| crystal | symmetry | case | method | remark | result |
|---|---|---|---|---|---|
| ML MoS$_2$/NiSi$_2$(110) interface | - | - | ML-r2SCAN+rVV10 | - | unrelaxed work of separation W$_{sep}$ 0.37 J m-2 |
| LiCo$_2$S$_4$ | #227 | - | ML-r2SCAN | - | shear elastic modulus 29.5 GPa |
| NaInCr4S8 | F-43m | - | ML-r2SCAN | - | shear elastic modulus 28.8 GPa |
| Mo$_3$Be in contact with a-ZrO$_2$ | - | - | ML-r2SCAN | a learned potential made the glass; this method failed a lab check | EWF 4.02 eV |
| C3H9BrOSe | P21/c | - | ML-r2SCAN+rVV10 | - | ΔE$_f$ -0.30 eV per atom |
| Mo$_3$Te$_4$(01$\bar{1}$2) [R$\bar{3}$]/YNi$_2$(111) [Fd$\bar{3}$m] stack | - | - | ML-r2SCAN+rVV10 | this method failed a lab check | W$_{sep}$ 2.20 J m-2 |
| amorphous Cu63Ca26Al11 oxide | - | - | ML-r2SCAN with HSE06's shift | a learned potential made the glass; this method failed a lab check | predicted Tauc band gap 3.53 eV |
| BaBi$_4$O$_9$ | #13 | (11$\bar{1}$) face | ML-r2SCAN | - | surface energy 0.54 J m-2 |